Estimated by a model fitted to DFT

ML-estimated r2SCAN run on MgO (Fm-3m), migration of interstitial N, rock-salt, charge +3 finished: rate-limiting migration barrier = 1.27 eV
ML-estimated r2SCAN run on TiO2 (P42/mnm), F on the O site paired with a O vacancy [+1], rutile finished: migration enthalpy = 1.8 eV
ML-r2SCAN run on SiGe, I in interstitial configuration in the +1 charge state, ordered zinc-blende finished: kinetic barrier to long-range diffusion = 1.8 eV
surrogate HSE06 run on SiC (P63mc), As_C with a neighbouring V_C in charge state +1, 4H finished: rate-limiting migration barrier = 5.18 eV
surrogate r2SCAN run on SiO2, P_O–V_O complex carrying total charge +3, α-quartz finished: migration barrier = 3.47 eV
ML-r2SCAN run on Y3Al5O12 (Ia-3d), migration of interstitial As, garnet, charge +3 finished: rate-limiting migration barrier = 1.21 eV
estimated r2SCAN run on bixbyite In2O3, Sr interstitial in the +2 charge state finished: migration barrier = 1.78 eV
estimated r2SCAN run on diamond, As on the C site paired with a C vacancy in the +1 charge state finished: energy barrier for diffusion (excluding formation) = 8.83 eV
ML-r2SCAN run on ZrO2 (P42/nmc), interstitial rhenium diffusion, tetragonal, charge +1 finished: migration barrier = 2.32 eV
ML-estimated HSE06 run on ZnTe, interstitially diffusing Mo in the +3 charge state, zinc-blende finished: long-range migration barrier = 1.47 eV
ML-predicted r2SCAN run on orthorhombic YF3, Cd(i) with charge +2 finished: rate-limiting migration barrier = 1.49 eV
estimated r2SCAN run on CdTe (F-43m), migration of interstitial Si, zinc-blende, charge +2 finished: rate-limiting migration barrier = 0.69 eV